Predictions of a model fitted to DFT.

orthorhombic SrMoOF4 [Pbcm], (001) surface, from the bulk band edges; ML-r²SCAN+U; ionisation energy 6.00 eV
TaRu/diamond(001) stack; ML-r²SCAN with HSE06 band edges (remark: this method failed a lab check); electron injection barrier 4.16 eV
amorphous Si70Al18La12 oxynitride with 28% N; ML-r²SCAN+rVV10 (remark: a learned potential made the glass); formation energy per atom (E_form) -2.52 eV/atom
monoclinic SrRu2O4 [C2/m]; ML-DFT (r2SCAN); shear modulus 52 GPa
orthorhombic La3GaO6 [Cmc21], H(i) defect, defect formation energy minimized over growth conditions; ML-r²SCAN with HSE06 band edges (remark: further charges may be stable); energy of defect formation with the Fermi level at the gap centre 0.69 eV
trigonal RbInSb [P-3m1], (0001) surface; ML-r²SCAN+rVV10; surface energy γ 0.23 J/m²
YMnSn2 [Pbam]; ML-DFT (r2SCAN); bare plasma frequency ω_pl 2.32 eV
amorphous Lu0.45Ca0.3Ta0.25O1.6; ML-r²SCAN with HSE06's shift (remark: a learned potential made the glass; this method failed a lab check); predicted Tauc gap energy E_T 5.12 eV
tetragonal CrNi9Cu2 [P4/mmm]; ML-DFT (PBEsol); ρ(300 K) 13.2 μΩ·cm
crystalline Ni3Al on amorphous Al2O3 with 2 O/nm² between them; ML-DFT (r2SCAN) (remark: a learned potential made the glass; this method failed a lab check); effective work function 4.90 eV
amorphous Nb0.42La0.37Ba0.21O1.81; ML-r²SCAN+rVV10 (remark: a learned potential made the glass); material density 5.39 g/cm^3
GeO2 [P3121], Al on Ge's site; ML-r²SCAN with HSE06 band edges (remark: further charges may be stable); (0/+) donor level above the valence band 0.73 eV